# Approximate values from a learned model for possibly hypothetical materials (not calculations)

ML-r2SCAN+U run on CaLa2Cr2O7 (calcium lanthanum chromium oxide) (#139) finished: E(next same-spin CB) − E(lowest CB) = 0.2 eV